Estimated by a model fitted to DFT

[ML-predicted HSE06] SiGe, ordered as zinc blende (the real alloy is random), complex of an extra Li atom between lattice sites and one Ga atom in place of a host Si atom at nearest-neighbour separation: pair binding energy for a Fermi level at the valence band's top = 0.43 eV
[ML-predicted HSE06] diamond-cubic Ge (space group Fd-3m), O_Ge substitution next to a P atom occupying a Ge site (remark: shallow levels aren't counted): (+1/0) level measured from the valence band maximum = 0.46 eV
[ML-HSE06] monoclinic HfO2 (space group P21/c), Al_Hf substitution paired with Lu at a Hf site: neutral-state association energy = 1.52 eV
[ML-HSE06] rutile TiO2, beryllium atom at an interstitial site beside arsenic at an oxygen site (remark: shallow levels aren't counted): position of the +1/0 level above the VBM = 3.23 eV
[ML-estimated HSE06] Si-I, C_Si-Si_i pair: binding energy (positive if they attract) (C_Si(0) + Si_i(-1) → C_Si–Si_i(-1)) = 1.48 eV
[ML-estimated HSE06] α-quartz SiO2, Cu on Si's site next to Nb on Si's site: association energy for Cu_Si(0) + Nb_Si(+1) → Cu_Si–Nb_Si(+1) = 0.85 eV
[ML-estimated HSE06] ZB GaAs, Be on the Ga sublattice immediately neighbouring In on the Ga sublattice: charge-neutral pair binding energy = 0.02 eV
[ML-r2SCAN] Sc2O3, Sb atom at an interstitial site [+3], bixbyite: migration barrier = 1.77 eV
[ML-estimated HSE06] 4H-SiC, one B atom in place of a host C atom directly beside the Nb_C substitutional defect: binding energy for E_F pinned at mid-gap = 0.69 eV
[estimated HSE06] bulk hexagonal BN, one N atom in place of a host B atom next to one Cu atom in place of a host B atom (remark: shallow levels aren't counted): location of ε(+1/0) above the valence band edge = 1.08 eV
[ML-estimated HSE06] InGaZnO4 (space group P2/m), nearest-neighbour pair of the Mn interstitial and Ga at a site normally held by Zn, an ordered alloy: binding energy with pair and constituents neutral = 0.15 eV
[estimated HSE06] monoclinic ZrO2, complex of W occupying one Zr site and a single Sc atom replacing Zr at nearest-neighbour separation (remark: shallow levels aren't counted): energy of the 0/-1 transition above the valence band top = 3.74 eV